Compound; Method; Remark; Work of separation [J m⁻²]
CoAl(110)–fluorite-structured PbF2(111) interface; ML-r2SCAN+rVV10; this method failed a lab check; 0.8
Os(0001)–fluorite-structured NiSi2(111) interface; ML-r2SCAN+rVV10; this method failed a lab check; 3.9